crystal & symmetry & method & formation energy [eV atom⁻¹] \\
\hline
NiAu5Zn6 & Immm & ML-DFT-r2SCAN & -0.21 \\